Surrogate-model predictions

1. GdSb(100)/Cu₃Au(111): ML-estimated r²SCAN+rVV10 work of separation 1.9 J m-2
2. Pd₇Se₄(010)/cubic ZnS(100): ML-estimated r²SCAN+rVV10 (remark: this method failed a lab check: work of separation) work of separation 1.2 J m-2
3. HfB₂(0001)/Cu₂GeTe₃(121): ML-estimated r²SCAN+rVV10 work of separation 2.9 J m-2
4. In(001)/LiPd(101̄0): ML-estimated r²SCAN+rVV10 work of separation 2.6 J m-2
5. NiAl(110) on TiO2(100) (rutile structure): ML-estimated r²SCAN+rVV10 (remark: this method failed a lab check: a work of adhesion's change between two substrates) work of separation 0.8 J m-2
6. Pt₂Ge(101̄1)/MgTi₂O₅(001): ML-estimated r²SCAN+rVV10 (remark: this method failed a lab check: work of separation) work of separation 1 J m-2
7. CsBr(110)/MnPS₃(001): ML-estimated r²SCAN+rVV10 work of separation 0.2 J m-2
8. CaSb₂O₆(101̄2)/MgTi₂O₅(110): ML-estimated r²SCAN+rVV10 work of separation 1.4 J m-2
9. Cu₂SiSe₃(010)/Gd₃NbO₇(100): ML-estimated r²SCAN+rVV10 work of separation 1.3 J m-2
10. TiSi₂(021) [Cmcm]/Ca₂Ge(100): ML-estimated r²SCAN+rVV10 (remark: this method failed a lab check: work of separation) work of separation 1.3 J m-2
11. PdHg(110)/PtCoO₂(0001): ML-estimated r²SCAN+rVV10 work of separation 3.8 J m-2
12. Be(0001) on top of Ta₂O₅(111) (B-type pentoxide type): ML-estimated r²SCAN+rVV10 (remark: this method failed a lab check: a work of adhesion's change between two substrates) work of separation 0.7 J m-2
13. CuAu(110)/IrGe(001): ML-estimated r²SCAN+rVV10 work of separation 2.5 J m-2
14. Sr₂GeSe₄(010)/Cs₂PtCl₆(110): ML-estimated r²SCAN+rVV10 work of separation 0.4 J m-2
15. cubic ZnS(110)/LaRhO₃(100): ML-estimated r²SCAN+rVV10 work of separation 1.7 J m-2
16. I4/mmm KrF2(101) on C2/m Ga2O3(100): ML-estimated r²SCAN+rVV10 work of separation 0.2 J m-2
17. LiPd(101̄0)/KI(100): ML-estimated r²SCAN+rVV10 (remark: this method failed a lab check: work of separation) work of separation 0.7 J m-2
18. Fd-3m LuIr2(100) on P63/mcm Ti5Si3(10-10): ML-estimated r²SCAN+rVV10 work of separation 4.5 J m-2
19. P42/nmc HfO2(001) on Fm-3m RbI(110): ML-estimated r²SCAN+rVV10 work of separation 0.3 J m-2
20. RuO₂(101)/ZrN(100): ML-estimated r²SCAN+rVV10 work of separation 3.1 J m-2
21. OsSi(100)/Ta₃I₇(001): ML-estimated r²SCAN+rVV10 work of separation 0.9 J m-2
22. SiO₂(001) [P4₁2₁2]/AgYTe₂(100): ML-estimated r²SCAN+rVV10 work of separation 1.6 J m-2
23. C2/m CuAl(11-2) on R-3m KBiS2(10-14): ML-estimated r²SCAN+rVV10 (remark: this method failed a lab check: work of separation) work of separation 1 J m-2
24. C2221 Y3TaO7(100) on Fd-3m Ca2Nb2O7(110): ML-estimated r²SCAN+rVV10 work of separation 2.5 J m-2
25. SrGa₄(112)/TbTe(100): ML-estimated r²SCAN+rVV10 work of separation 1.1 J m-2
26. Nb₃Te(110)/Au(100): ML-estimated r²SCAN+rVV10 work of separation 4.1 J m-2
27. PtSn₂(110)/TaNi₃(001): ML-estimated r²SCAN+rVV10 work of separation 2.7 J m-2
28. Na(110)/ScS(100): ML-estimated r²SCAN+rVV10 work of separation 0.4 J m-2
29. Pb(111)/KErS₂(101̄1): ML-estimated r²SCAN+rVV10 (remark: this method failed a lab check: work of separation) work of separation 0.4 J m-2
30. LuVO₄(100)/cubic HfO₂(111): ML-estimated r²SCAN+rVV10 work of separation 1.3 J m-2
31. Re(0001) on YAlO3(010) (orthorhombic perovskite structure): ML-estimated r²SCAN+rVV10 (remark: this method failed a lab check: a work of adhesion's change between two substrates) work of separation 2 J m-2
32. NbSe₂(0001)/Zr₂Ni(211): ML-estimated r²SCAN+rVV10 work of separation 2.7 J m-2